Machine-learning estimates, not calculations

alpha-Al2O3 (space group R-3c), La on Al's site next to Sn on Al's site by surrogate DFT-HSE06 → pair binding energy ((La_Al–Sn_Al)^2- from La_Al^0 + Sn_Al^- + e⁻, positive means attraction) 0.39 eV
4H-SiC (space group P63mc), Cl on C's site next to O on C's site by surrogate DFT-HSE06 (remark: shallow levels aren't counted) → (2+/+) level's depth below the conduction band minimum 1.08 eV
tetragonal rutile O2Sn, N_O–Sc_Sn center by ML-predicted DFT-HSE06 → pair binding energy ((N_O–Sc_Sn)^- from N_O^0 + Sc_Sn^-, positive means attraction) -0.11 eV
AlN, As_N–Cl_N center by ML-predicted DFT-HSE06 → pair binding energy (EF at the VBM, positive means attraction) -1.69 eV
GaN, Cu_i–F_i center by ML-predicted DFT-HSE06 → pair binding energy (neutral pair from neutral constituents, positive means attraction) 3.45 eV
orthorhombic F3Y, interstitial Cu (Cu_i) diffusion, +2 charge state by estimated DFT-r2SCAN → migration barrier 1.61 eV
monoclinic O2Zr, Fe_Zr–N_i center by surrogate DFT-HSE06 → pair binding energy ((Fe_Zr–N_i)^4- from Fe_Zr^2- + N_i^2-, positive means attraction) -0.56 eV
hexagonal La2O3, diffusion of the As_O-v_O complex, -1 charge state by ML-predicted DFT-r2SCAN → migration barrier 2.95 eV
β-N4Si3, interstitial Ge (Ge_i) diffusion, +4 charge state by estimated DFT-r2SCAN → migration barrier 0.42 eV
2H-MoS2 (space group P63/mmc), Al on Mo's site next to Re on Mo's site by ML-DFT-HSE06 (remark: shallow levels aren't counted) → (0/-) level relative to the valence band maximum 0.05 eV
SeZn, interstitial Zr (Zr_i) diffusion, +2 charge state by ML-DFT-r2SCAN → migration barrier 1.35 eV
hafnon (HfO4Si), B_Hf–C_O center by surrogate DFT-HSE06 → pair binding energy (EF at the CBM, positive means attraction) -1.1 eV
rhombohedral LiO3Ta, interstitial In (In_i) diffusion, +3 charge state by ML-estimated DFT-r2SCAN → migration barrier 2.11 eV
cubic Y2O3 (space group Ia-3), interstitial vanadium (V, which isn't a vacancy) next to interstitial Y by ML-estimated DFT-HSE06 (remark: shallow levels aren't counted) → (-/2-) level relative to the valence band maximum 5.63 eV
AsGa, Si_As–Y_Ga center by estimated DFT-HSE06 → pair binding energy ((Si_As–Y_Ga)^0 from Si_As^- + Y_Ga^0 + h⁺, positive means attraction) 0.13 eV
Si, Sr_Si–O_i center by estimated DFT-HSE06 → pair binding energy (EF at midgap, positive means attraction) 1.1 eV